Values estimated by a neural network for real and hypothetical materials (not simulated directly):

Compound  Space group  Theory  Imaginary dielectric function ε$_{2}$ (interband only) at 5 eV
EuRh$_{4}$In$_{8}$  I4/mmm, tetragonal  ML-r2SCAN meta-GGA  9.4
Ni$_{6}$ZnP  R$\bar{3}$m, rhombohedral  ML-r2SCAN meta-GGA  7.02
Ni$_{3}$Mg$_{2}$Ga$_{8}$  Cmmm, orthorhombic  ML-r2SCAN meta-GGA  6.90
Ti$_{4}$CoGe$_{8}$  Pmm2, orthorhombic  ML-r2SCAN meta-GGA  14.9
Ti$_{3}$MnFe$_{8}$Si$_{4}$  Pm$\bar{3}$m, cubic  ML-r2SCAN meta-GGA  11.2
Y$_{2}$ZrMn  P4/mmm, tetragonal  ML-r2SCAN meta-GGA  5.58
NdIr9Si2  I41/amd  ML-r2SCAN meta-GGA  8.8
TcBe$_{3}$  P6$_{3}$/mmc, hexagonal  ML-r2SCAN meta-GGA  7.92
WTc3C2  P-6m2  ML-r2SCAN meta-GGA  17.6
Y$_{2}$Pd$_{3}$AuSi$_{4}$  P$\bar{4}$m2, tetragonal  ML-r2SCAN meta-GGA  7.57
Rh$_{2}$InZn$_{2}$Ga$_{2}$  P$\bar{3}$m1, trigonal  ML-r2SCAN meta-GGA  9.3
Ba$_{3}$La$_{3}$Zn$_{8}$  Immm, orthorhombic  ML-r2SCAN meta-GGA  4.91
MgGaRh2  Cmmm  ML-r2SCAN meta-GGA  5.77
Ag4AuTe5  I4/m  ML-r2SCAN+rVV10  6.46
Ti$_{2}$V$_{3}$Al$_{3}$  Pmmm, orthorhombic  ML-r2SCAN meta-GGA  7.60
MgSn2Pd9  P4122  ML-r2SCAN meta-GGA  5.69
Mg$_{4}$CuSi$_{4}$As$_{2}$Pd$_{4}$  Immm, orthorhombic  ML-r2SCAN meta-GGA  8.05
LaAu$_{2}$Al  Pnma, orthorhombic  ML-r2SCAN meta-GGA  7.56
ScZrN$_{2}$  R$\bar{3}$m, rhombohedral  ML-r2SCAN+rVV10  5.47
Mg$_{2}$Au$_{8}$In  Immm, orthorhombic  ML-r2SCAN meta-GGA  4.25
Y$_{3}$Al$_{4}$Sn$_{4}$  Immm, orthorhombic  ML-r2SCAN meta-GGA  6.92
Pd$_{5}$Ag$_{4}$Ir$_{2}$  P$\bar{1}$, triclinic  ML-r2SCAN meta-GGA  4.78
Sc$_{2}$NiPd$_{3}$Ge$_{4}$  P$\bar{4}$m2, tetragonal  ML-r2SCAN meta-GGA  7.64
Ca$_{3}$GaGe$_{3}$  Imm2, orthorhombic  ML-r2SCAN meta-GGA  7.22
Sr$_{2}$CoZnGa$_{2}$  Ibam, orthorhombic  ML-r2SCAN meta-GGA  4.87
Tb2Pt4InAl3  P-4m2  ML-r2SCAN meta-GGA  7.56
La$_{9}$Y$_{3}$Al$_{8}$Ga$_{28}$  I4/mmm, tetragonal  ML-r2SCAN meta-GGA  7.69
La$_{2}$AgAu  Pmn2$_{1}$, orthorhombic  ML-r2SCAN meta-GGA  5.69
Mg8Fe3Sn2  Cmmm  ML-r2SCAN meta-GGA  4.54
Sc$_{9}$Fe$_{8}$Co$_{3}$Ir$_{3}$  P4/mmm, tetragonal  ML-r2SCAN meta-GGA  8.47
Sn$_{2}$Pt$_{2}$Al$_{3}$Si  Pbam, orthorhombic  ML-r2SCAN meta-GGA  8.08
Sn$_{3}$SeTe$_{3}$  P2$_{1}$/m, monoclinic  ML-r2SCAN+rVV10  5.85